Approximate values from a learned model.

ML-r2SCAN+rVV10 gives zirconium tantalum aluminum yttrium oxide glass (Ta/(Zr+Ta+Al+Y) = 0.27, Al/(Zr+Ta+Al+Y) = 0.17, Y/(Zr+Ta+Al+Y) = 0.08) (remark: a learned potential made the glass) an E-modulus of 125 GPa. ML-r2SCAN+rVV10 gives amorphous Al54Zr24Ni22 oxide (remark: a learned potential made the glass) an E-modulus of 140 GPa. ML-r2SCAN+rVV10 gives zirconium bismuth oxide glass (Bi/(Zr+Bi) = 0.43) (remark: a learned potential made the glass) an E-modulus of 84 GPa. ML-r2SCAN+rVV10 predicts that silicon hafnium aluminum oxide glass (Hf/(Si+Hf+Al) = 0.32, Al/(Si+Hf+Al) = 0.25) (remark: a learned potential made the glass) has an E-modulus of 97 GPa. ML-r2SCAN+rVV10 predicts that S-Se-Pb-As glass (17 at.% Se, 14 at.% Pb and 4 at.% As, balance S) (remark: a learned potential made the glass) has an E-modulus of 14.8 GPa. ML-r2SCAN+rVV10 predicts that indium germanium aluminum zinc oxide glass (Ge/(In+Ge+Al+Zn) = 0.3, Al/(In+Ge+Al+Zn) = 0.13, Zn/(In+Ge+Al+Zn) = 0.07) (remark: a learned potential made the glass) has an E-modulus of 100 GPa. ML-r2SCAN+rVV10 predicts that As-Te-Ge-Sb glass (23 at.% Te, 16 at.% Ge and 13 at.% Sb, balance As) (remark: a learned potential made the glass) has an E-modulus of 29.3 GPa. ML-r2SCAN+rVV10 gives lead barium tellurium oxide glass (Ba/(Pb+Ba+Te) = 0.26, Te/(Pb+Ba+Te) = 0.25) (remark: a learned potential made the glass) an E-modulus of 29.4 GPa. ML-r2SCAN predicts that amorphous Co86W14 (remark: a learned potential made the glass; the modulus is about 15% above a fully relaxed glass's) has an E-modulus of 176 GPa. ML-r2SCAN+rVV10 gives amorphous Ge95La3Al2 oxide (remark: a learned potential made the glass) an E-modulus of 45.7 GPa. ML-r2SCAN predicts that glassy Al-B-Ta (13 at.% B and 8 at.% Ta, balance Al) (remark: a learned potential made the glass; the modulus is about 15% above a fully relaxed glass's) has an E-modulus of 109 GPa. ML-r2SCAN+rVV10 predicts that amorphous Ge47Sb23As16Se14 (remark: a learned potential made the glass) has an E-modulus of 44.5 GPa. ML-r2SCAN+rVV10 predicts that Sn-N glass (23 at.% N, balance Sn, 1.719 g/cm3) (remark: a learned potential made the glass) has an E-modulus of 43.5 GPa. ML-r2SCAN+rVV10 gives boron yttrium zirconium oxide glass (B0.8Y0.13Zr0.07O1.535) (remark: a learned potential made the glass) an E-modulus of 59 GPa. ML-r2SCAN+rVV10 predicts that Se-Te-In-Ge glass (35 at.% Te, 19 at.% In and 7 at.% Ge, balance Se) (remark: a learned potential made the glass) has an E-modulus of 23.2 GPa. ML-r2SCAN predicts that glassy Fe-Si-B (11 at.% Si and 11 at.% B, balance Fe) (remark: a learned potential made the glass; the modulus is about 15% above a fully relaxed glass's) has an E-modulus of 161 GPa. ML-r2SCAN+rVV10 gives boron strontium oxide glass (B0.76Sr0.24O1.38) (remark: a learned potential made the glass) an E-modulus of 50.3 GPa. ML-r2SCAN predicts that glassy W-B-Ba (20 at.% B and 8 at.% Ba, balance W) (remark: a learned potential made the glass; the modulus is about 15% above a fully relaxed glass's) has an E-modulus of 154 GPa. ML-r2SCAN+rVV10 predicts that yttrium hafnium zirconium oxide glass (Y0.8Hf0.15Zr0.05O1.6) (remark: a learned potential made the glass) has an E-modulus of 119 GPa. ML-r2SCAN+rVV10 gives As-Te-Se-S glass (24 at.% Te, 21 at.% Se and 10 at.% S, balance As) (remark: a learned potential made the glass) an E-modulus of 17.5 GPa. ML-r2SCAN+rVV10 predicts that amorphous Ta69Hf16La15 oxide (remark: a learned potential made the glass) has an E-modulus of 95 GPa. ML-r2SCAN+rVV10 gives indium zinc zirconium oxide glass (Zn/(In+Zn+Zr) = 0.2, Zr/(In+Zn+Zr) = 0.13) (remark: a learned potential made the glass) an E-modulus of 108 GPa. ML-r2SCAN+rVV10 predicts that tantalum silicon hafnium oxide glass (Si/(Ta+Si+Hf) = 0.32, Hf/(Ta+Si+Hf) = 0.14) (remark: a learned potential made the glass) has an E-modulus of 82 GPa. ML-r2SCAN+rVV10 predicts that C-Zr-B glass (25 at.% Zr and 13 at.% B, balance C, 2.574 g/cm3) (remark: a learned potential made the glass) has an E-modulus of 262 GPa.